Estimates for ideal, clean interfaces

Within ML-estimated r2SCAN+rVV10, HfIr3(111) (Pm-3m) on Cu2SnTe3(121) (Imm2) is found to have a work of separation per unit area of 2.69 J/m².
Within ML-estimated r2SCAN+rVV10, ScGe(001) (Cmcm) on Co2MnSn(111) (Fm-3m) is found to have a work of separation per unit area of 3.53 J/m².
Within ML-estimated r2SCAN+rVV10, WC(10-10) (P-6m2) on TbMg(110) (Pm-3m) is found to have a work of separation per unit area of 3.46 J/m².
Within ML-estimated r2SCAN+rVV10, Fm-3m CaO(100) on Pnma BaH2(001) is found to have a work of separation per unit area of 0.66 J/m².